Mg5Cu6Si in Cmmm, no. 65 by ML-r2SCAN meta-GGA -> predicted electronic band gap 0.00 eV
BaLuAuSe3 in Cmcm by ML-r2SCAN meta-GGA -> r2SCAN-calculated ε_inf 7.38
anti-bixbyite Mg3P2, Ag(Mg) defect, at the chemical potential limit most favorable to the defect by ML-r2SCAN with HSE06 band edges (remark: further charges may be stable) -> formation energy with the Fermi level at midgap 1.25 eV
Ti3Nb/alumina interface by ML-r2SCAN meta-GGA (remark: a learned potential made the glass; this method failed a lab check) -> WF_eff 3.75 eV
SrMgIn2F10 in Fmm2 by ML-r2SCAN+U -> valence-band hole effective mass 9.5 m_e
amorphous Si26Ge8Te66 by ML-r2SCAN with HSE06's shift (remark: a learned potential made the glass; this method failed a lab check) -> predicted Eg (Tauc) 0.98 eV
Na6BaO4 in P4_2/nmc, no. 137 by ML-r2SCAN meta-GGA -> r2SCAN-calculated ε_inf 3.06
NaAl2TlAg10 in Fmm2 by ML-r2SCAN meta-GGA -> intrinsic resistivity at 300 K 9.6 μΩ cm
K7Na7In6O16 in I4cm, no. 108 by ML-r2SCAN meta-GGA -> conduction-band effective mass 0.41 m_e
Mg2SeS in P3m1, no. 156, S(i) defect by ML-r2SCAN+rVV10 with HSE06 band edges (remark: further charges may be stable) -> donor level (0/+) above Ev 0.62 eV
ZrVO4 in P2/c by ML-r2SCAN+rVV10 -> predicted electronic band gap 0.54 eV
AgAl2 in Fm-3m, no. 225 by ML-PBEsol+SOC -> intrinsic resistivity at 300 K 5.6 μΩ cm
Dy3SbO3(100) surface in C2/m, no. 12 by ML-r2SCAN meta-GGA -> specific surface energy 0.87 J/m2
P-3m1 SrZn2P2(0001) on R-3 Ba2BiSbO6(10-14) by ML-r2SCAN+rVV10 with HSE06 band edges -> valence band offset of SrZn2P2 with respect to Ba2BiSbO6 1.38 eV
a-Si–B–N (78 at.% Si, 6 at.% B and 16 at.% N, 2.877 g/cm3) by ML-r2SCAN+rVV10 (remark: a learned potential made the glass) -> formation energy per atom (E_form) 0.02 eV per atom
ZnBaSi2O6 in P21/c, (010) surface by ML-r2SCAN+U -> ionization potential (IP) 6.43 eV
Sr0.5Pb0.5Hf0.5Ge0.5O3–calcium stannate heterointerface, (001) orientation, at the in-plane lattice constant of SrTiO3 by an ML model of a dielectric-dependent hybrid+SOC (remark: this method failed a lab check) -> conduction band offset of CaSnO3 with respect to Sr0.5Pb0.5Hf0.5Ge0.5O3 -0.57 eV
HfSnO4 in P-4m2, no. 115, O vacancy migration, ion charge: -2, path: the easiest by ML-r2SCAN on a learned potential's paths -> Em 0.89 eV
LiHoCdP2 in I4mm, no. 107, temperature: 300 K by ML-r2SCAN meta-GGA -> isotopically pure κph 3.08 W m-1 K-1
Ta in P6_3/mmc, no. 194, dilute Mn solute by ML-r2SCAN meta-GGA -> solution energy relative to the elemental solute 0.19 eV
bilayer FeMnTe4 by ML-r2SCAN+rVV10 (remark: this method failed a lab check) -> interlayer separation energy 0.424 J/m2
AgGaS2 in Pna21, Ge on Ga's site by ML-r2SCAN with HSE06 band edges (remark: further charges may be stable) -> donor level (0/+) above Ev 1.93 eV
CaMgSi2O6 in C2/c, at 300 K by ML-r2SCAN meta-GGA -> isotopically pure κph 7.7 W m-1 K-1
Ga2SbSe in P4/mmm, (100) surface by ML-r2SCAN meta-GGA -> work function 4.62 eV